Approximate values from a learned model for possibly hypothetical materials (not simulated directly).

Task: estimate the ML-r2SCAN result for Ti$_{10}$Ca$_6$Si$_5$C$_4$N$_6$ in P3m1.
Answer: color coordinate L* 72